Estimates, from a fitted model

Each compound, then its ML-estimated elastic constant C12 [GPa]
CuI<sub>2</sub> (copper(II) iodide) 16
Fe2Cl 49
K<sub>2</sub>Eu<sub>2</sub>H<sub>3</sub>SBr<sub>7</sub> 11
HfDyEuO<sub>5</sub> 100
ordered In<sub>0.25</sub>Al<sub>0.75</sub> (Pm-3m, cubic) 53
ScCoGa<sub>5</sub> 47
Mo<sub>0.9</sub>V<sub>0.1</sub> 160
Ge<sub>4</sub>W 70